These calculated values have been blurred a little, so none is exact.

The rigid work of separation that approximate r²SCAN+rVV10 assigns to monolayer MoSi2N4 on Nb(100) is about 0.3 J/m^2.
Estimated electron barrier from ZrO2 into Ba3Nb2O8 for R-3m Ba3Nb2O8(0001) on Fm-3m ZrO2(111) (approximate r²SCAN+rVV10 with HSE06 band edges): 0.5 eV.
The electron barrier from Si0.46875Ge0.53125 into Si0.59375Ge0.3125Sn0.09375 obtained with approximate HSE06 + spin-orbit coupling for the junction between Ge0.53125Si0.46875 and Si0.59375Ge0.3125Sn0.09375 grown on Si0.5625Ge0.4375(110) is about -0.1 eV.
In the approximate HSE06 hybrid DFT description of C on O's site in bixbyite In2O3 (Ia-3) (remark: the host may rearrange around C_O(+4)), the metastable charge-state transition level (5+/4+) referenced to the VBM is 1.07 eV.
Here the change in the band offsets of AlN relative to GaN for substitutional Mn on the Al or Ga site at the AlN/GaN(0001) heterointerface (2.85×10¹⁴ per cm²) (remark: a nearly equal site gives another shift) is given by approximate HSE06 hybrid DFT as -0.24 eV.
Entry for substitutional N on the As or P site at the In0.5Ga0.5As/InP(001) heterointerface (0.72×10¹⁴ per cm²): approximate r2SCAN meta-GGA ΔE_seg (InP bulk → interface) = about 0.0 eV.
The energy of the Ga-site substitutional defect in the fourth atomic layer on the GaAs side, relative to the primary interface site for substitutional Be on the Al or Ga site at the AlAs/GaAs(001) heterointerface (1.56×10¹⁴ per cm²), according to approximate HSE06 hybrid DFT, is about -0.02 eV.
If you need the ΔE (substituting for Ge in bulk Si0.75Ge0.25, relative to the main interface site) for an interfacial Al_Ge or Al_Si defect in the Si0.75Ge0.25/Si(110) heterostructure (1.19×10¹⁴ per cm²) (remark: the alloy is an ordered stand-in), approximate r2SCAN meta-GGA gives about 0.01 eV.
At the approximate r2SCAN meta-GGA level, the lowest obtained energy ΔE_min at 3.74 Å defect spacing and charge -1, measured from the closest-pair configuration for a complex of a P substitutional on N and a Mg substitutional on Ga in GaN (remark: Mg_Ga–P_N can rearrange into a lower defect) is -0.21 eV.
The approximate r2SCAN meta-GGA number for the unrelaxed work of adhesion of the a-HfO2/crystalline CdNb interface (remark: a learned potential made the glass) is about 2.0 J/m^2.
If you need the migration energy along [0 0 1] for Mg hopping between interstitial positions in HfSiO4 (I41/amd, tetragonal, zircon-type, charge state +2), approximate r2SCAN meta-GGA gives 0.41 eV.
Question: For Ni migration by the interstitial mechanism in GaN (P63mc, wurtzite, charge +2, unpaired electrons: 2), what is the upper bound on the 3D migration barrier in approximate r2SCAN meta-GGA? Answer: about 1.66 eV.
